Calculated results with some random noise added

## Hf0.5Zr0.5O2 in hafnia's polar orthorhombic form, with Hf and Zr in alternate (001) planes, nearest-neighbour pair of Al at a site normally held by Zr and the La-on-Zr substitution
approximate HSE06 results
remark: the host may rearrange around Al_Zr–La_Zr(0)
CBM-referenced depth of ε(0/-2): 3.73 eV

## α-quartz SiO2, one Ge atom in place of a host Si atom immediately neighbouring a single Li interstitial
approximate HSE06 results
neutral-state association energy: 1.97 eV

## ZnTe (F-43m), Ag migration by the interstitial mechanism, zinc-blende, charge +1
approximate r2SCAN results
rate-limiting migration barrier (in all three dimensions): 0.28 eV

## 4H-SiC, P at a C site paired with an extra, interstitial F atom
approximate HSE06 results
binding energy associated with P_C(+1) + F_i(-1) → P_C–F_i(0): 0.93 eV